To the reader: each result here is what a machine-learned model estimates the named functional would give, not a calculation or measurement. Some random noise has been added.

The binding energy Eb for neutral defects (> 0 is attractive) for a complex of H replacing O and Y replacing Sn in rutile stannic oxide (P4_2/mnm), according to ML-predicted HSE06, is about 0.9 eV.
The short answer is that the ML-predicted HSE06 pair binding energy for neutral defects (energy cost of separating the pair) for a Sb substitutional on In adjacent to a Bi substitutional on Zn (SbIn–BiZn) in indium gallium zinc oxide (P2/m, ordered arrangement of the alloy atoms) is 0.00 eV.
In the ML-predicted HSE06 description of the Na-Pd pair (Na_i–Pd_i) in α-quartz germanium(IV) oxide (P3121, trigonal), the association energy for neutral defects (> 0 is attractive) is about 0.9 eV.
Density functional theory with ML-predicted HSE06 puts the binding energy E_b for neutral pair from neutral constituents (positive = bound) for Cr on Al's site next to interstitial Sc in wurtzite AlN (P63mc) at 2.1 eV.
